Properties predicted by machine learning for real and hypothetical materials.

Formula & Symmetry & Method & Remark & Result \\
\hline
trigonal Ga$_2$InNb$_3$O$_{12}$ & P312 & ML-r2SCAN & - & high-frequency relative permittivity 5.1 \\
a-SiScAlTaO$_x$ (Si:Sc:Al:Ta = 61:29:6:4) & - & ML-r2SCAN & a learned potential made the glass & ΔE$_f$ -3.1 eV/atom \\
P4/nmm LaSF(001) on P63/mmc BN(0001) & - & ML-r²SCAN+rVV10 with HSE06 band edges & - & valence band offset E$_v$(LaSF) − E$_v$(BN) -0.3 eV \\
tetragonal RbLiBeTe$_2$ & I-4m2 & ML-r²SCAN and r²SCAN+rVV10 & - & high-frequency relative permittivity 5.1 \\